Surrogate-model predictions

When Im-3m Nb(110) on Pnma LaGaO3(100) is calculated with ML-predicted r²SCAN+rVV10 (remark: this method failed a lab check: work of separation), the work of separation W$_{sep}$ is 2.8 J m-2.